Estimated by a model fitted to DFT

With ML-predicted r2SCAN+rVV10, we obtain for a film of tetragonal SrZnF4(001) on rhombohedral NaYS2(10-14) a work of separation (WoS) of 1.1 J m-2.
Calculations on a film of orthorhombic MoGe2(001) on hexagonal SrPd5(10-10) with ML-predicted r2SCAN+rVV10 yield a work of separation (WoS) of 3.7 J m-2.
Calculations on a film of cubic La(110) on orthorhombic BaZnF4(010) with ML-predicted r2SCAN+rVV10 (remark: this method failed a lab check: work of separation) yield a work of separation (WoS) of 0.8 J m-2.
With ML-predicted r2SCAN+rVV10, we obtain for P6/mmm ThIr5(0001) on P63/mmc Tb(0001) a work of separation (WoS) of 5.6 J m-2.